Surrogate-model predictions

Compound  Symmetry  System  Functional  Result
monoclinic hafnium oxide  P2₁/c, #14  lanthanum–nitrogen complex (La_Hf–Nᵢ)  ML-DFT-HSE06  binding energy ((La_Hf–Nᵢ)²⁺ formed from La_Hf⁻ + Nᵢ³⁺, positive if bound) 1.22 eV
SiC  P63mc  P migration by the interstitial mechanism, 4H, charge +1  ML-estimated DFT-HSE06  migration barrier 1.79 eV